Machine-learning estimates, not calculations

| Compound | Theory | Remark | Separation work [J m⁻²] |
|---|---|---|---|
| rhombohedral Ni₃S₂(10-11)/ilmenite-type CaSnO₃(01-12) interface | surrogate r²SCAN+rVV10 | this method failed a lab check: work of separation | 1.1 |